These calculated values have been blurred a little, so none is exact

crystal; system; method; remark; result
orthorhombic YF3; Fe(i)^0, unpaired electrons: 2; approximate HSE06; The lowest form's or the saddle's largest moves, in the smaller cell and then in HSE06, add up to over 0.8 Å, so HSE06's value is less sure; energy barrier for diffusion (excluding formation) (along [0 1 0]) 0.06 eV
wurtzite AlN; complex of a Hf_Al substitution and Li at an Al site; approximate HSE06; at or just beyond a band edge in HSE06; E_C − ε(-1/-2) -0.26 eV